Compound	Theory	Valence band offset (ZnSe relative to PbSe) [eV]
F-43m ZnSe(111)A on Fm-3m PbSe(110)	ML-r2SCAN+rVV10 with HSE06 band edges	-0.67